Estimated by a model fitted to DFT

According to surrogate r²SCAN+rVV10, Cu(111) [Fm-3m] on top of NaBr(100) [Fm-3m] (remark: this method failed a lab check: work of separation) has a work of separation per unit area of 0.36 J/m2.

At the surrogate r²SCAN+rVV10 level, Dy(10-10) [P63/mmc] on top of Nb6C5(11-1) [C2/m] shows a work of separation per unit area of 3.46 J/m2.

At the surrogate r²SCAN+rVV10 level, W(100) [Im-3m] on top of YP(100) [Fm-3m] shows a work of separation per unit area of 2.77 J/m2.

According to surrogate r²SCAN+rVV10, the TiAl-terminated Ti3AlC(111)–Rh(001) interface (remark: this method has passed no lab check, and failed one on pairs that react) has an interface separation energy of 6.1 J/m2.

At the surrogate r²SCAN+rVV10 level, LaCuO3(10-14) [R-3c] on top of Ti2GaC(0001) [P63/mmc] shows a work of separation per unit area of 7.6 J/m2.

According to surrogate r²SCAN+rVV10, ZrSi2(001) [Cmcm] on top of Rh(100) [Fm-3m] has a work of separation per unit area of 5.14 J/m2.

According to surrogate r²SCAN+rVV10, Cs(110) [Im-3m] on top of Ti3SiC2(0001) [P63/mmc] has a work of separation per unit area of 1.14 J/m2.

According to surrogate r²SCAN+rVV10, Fd-3m HfW2(100) on P63/mmc Dy(10-10) has a work of separation per unit area of 3.79 J/m2.